Estimated by a model fitted to DFT

| Formula | Method | Remark | Work of separation [J/m²] |
|---|---|---|---|
| R-3m PtCoO2(0001) on Pnma Nb2C(100) | ML-predicted r2SCAN+rVV10 | - | 5.4 |
| P6/mmm LaZn5(0001) on Pm-3m HfRu(100) | ML-predicted r2SCAN+rVV10 | - | 3.7 |
| Pm-3m YMg(110) on C2/c Y2MoO6(110) | ML-predicted r2SCAN+rVV10 | this method failed a lab check: work of separation | 2.6 |
| Pnma ZrGe(001) on P3121 BiPO4(0001) | ML-predicted r2SCAN+rVV10 | this method failed a lab check: work of separation | 1.6 |
| indium phosphate (011) covered by HfMo2 (100) | ML-predicted r2SCAN+rVV10 | this method failed a lab check: work of separation | 3.1 |
| ThIr5 (10-10) covered by LaMg3 (110) | ML-predicted r2SCAN+rVV10 | - | 4 |
| tricalcium tungstate (10-1) covered by titanium (10-11) | ML-predicted r2SCAN+rVV10 | this method failed a lab check: work of separation | 3.1 |
| tetraindium triselenide (010) covered by actinium oxybromide (001) | ML-predicted r2SCAN+rVV10 | - | 0.2 |
| calcium telluride (100) covered by MgAg (110) | ML-predicted r2SCAN+rVV10 | this method failed a lab check: work of separation | 0.6 |
| Fm-3m PaN(100) on Fm-3m TiN(100) | ML-predicted r2SCAN+rVV10 | - | 2 |
| zinc selenide (100) covered by neodymium metaborate (10-1) | ML-predicted r2SCAN+rVV10 | - | 0.4 |
| Cmcm CrB(021) on Pbcn FeAl3Si2(110) | ML-predicted r2SCAN+rVV10 | - | 4.7 |
| Fd-3m Si(100) on R-3m SnSb2Te4(0001) | ML-predicted r2SCAN+rVV10 | - | 0.8 |
| YRh2 (100) covered by fcc cobalt (110) | ML-predicted r2SCAN+rVV10 | - | 3.2 |
| thallium hexachloroplatinate (110) covered by scandium trialuminide (110) | ML-predicted r2SCAN+rVV10 | this method failed a lab check: work of separation | 1.8 |
| pentatitanium trisilicide (10-11) covered by Y3Ge5 (010) | ML-predicted r2SCAN+rVV10 | - | 2.7 |
| Ti3InN (111) covered by sodium (100) | ML-predicted r2SCAN+rVV10 | - | 1.1 |
| MgRh2O4 (111) covered by zinc rhodium oxide (111) | ML-predicted r2SCAN+rVV10 | - | 2.9 |
| YGe3 (001) covered by BaNbO3 (100) | ML-predicted r2SCAN+rVV10 | - | 1.6 |
| sodium yttrium sulfide (10-14) covered by Ba2ZrS4 (001) | ML-predicted r2SCAN+rVV10 | - | 0.6 |
| Pm-3m NdCd(111) on Fm-3m HfO2(111) | ML-predicted r2SCAN+rVV10 | this method failed a lab check: work of separation | 1.3 |
| interface between iridium (001) and Nb-ended Nb2AlC (0001) | ML-predicted r2SCAN+rVV10 | this method has passed no lab check, and failed one on pairs that react | 7 |
| aluminum tetraoxycarbide (110) covered by LaNi2 (111) | ML-predicted r2SCAN+rVV10 | this method failed a lab check: work of separation | 2 |
| tin (100) covered by chromium monoboride (111) | ML-predicted r2SCAN+rVV10 | - | 1.9 |